Approximate values from a learned model for possibly hypothetical materials.

With ML-r2SCAN, we obtain for the trigonal CaGa3Pt5Rh4(01-14) surface [P3m1, #156] a WF of 4.55 eV.
Calculations on F on the O site (FO) in monoclinic LiSi2O3N [Pc, #7] (in the growth that favours it most) with ML-r2SCAN with HSE06 band edges (remark: further charges may be stable) yield a formation energy with the Fermi level at midgap of 0.85 eV.
With ML-r2SCAN, we obtain for the monoclinic NaAlGe2P4(010) surface [Pc, #7] an ionisation energy of 4.81 eV.
Calculations on the hexagonal Pd2SbPo(0001) surface [P-6m2, #187] with ML-RPBE yield a DFT-RPBE OH adsorption energy of 0.66 eV.
Calculations on a KTaO3/LaAl0.25Sc0.75O3 heterostructure (substrate: PbHf0.5Ti0.5O3(001)) with an ML model of a dielectric-dependent hybrid + SOC (remark: this method failed a lab check) yield a conduction-band edge of LaAl0.25Sc0.75O3 above that of KTaO3 of 2.60 eV.
Calculations on the cubic Ti7MnC8(110) surface [Fm-3m, #225] with ML-r2SCAN yield a WF of 4.08 eV.
With ML-r2SCAN with HSE06 band edges, we obtain for P vacancy in Cs3PO4 [Pnma] (in the growth that favours it most) (remark: further charges may be stable) a formation energy with the Fermi level at midgap of 3.45 eV.
With ML-r2SCAN, we obtain for the orthorhombic Sc2Pd5Ag(211) surface [Pbam, #55] a WF of 4.26 eV.
With ML-r2SCAN+rVV10, we obtain for MgGeAs2(100)/ScVO4(110) (remark: this method failed a lab check) an interface separation energy of 0.74 J/m^2.
With an ML model of a dielectric-dependent hybrid + SOC, we obtain for a β-AlGaO3/β-AlIn0.5Ga0.5O3 heterostructure (substrate: β-In0.25Ga1.75O3(010)) (remark: this method failed a lab check) a conduction-band edge of β-AlIn0.5Ga0.5O3 above that of β-AlGaO3 of -0.91 eV.
Calculations on a neutral S vacancy (VS) in cubic yttrium monosulfide (YS) [Fm-3m, #225] (S-rich) with ML-r2SCAN yield a formation enthalpy of 4.61 eV.
With ML-r2SCAN+rVV10, we obtain for ZrSe2 monolayer supported on Re(0001) an unrelaxed work of separation W_sep of 1.47 J/m^2.
Calculations on orthorhombic Sc2CoAgSn2 [Pmc21, #26] with ML-r2SCAN+rVV10 yield a modulus of rigidity of 43.0 GPa.
With ML-r2SCAN, we obtain for a dilute Ir impurity in tetragonal indium (In) [I4/mmm, #139] an impurity solution energy relative to its pure element of 0.75 eV.
With ML-r2SCAN, we obtain for amorphous tungsten-nickel (78 at.% W and 22 at.% Ni) (remark: a learned potential made the glass; the modulus is about 15% above a fully relaxed glass's) an elastic modulus (E) of 211 GPa.
With ML-r2SCAN+rVV10, we obtain for tetragonal LiSc2Zr3Pt4AuPb2Ge3 [I-4m2, #119] a modulus of rigidity of 60 GPa.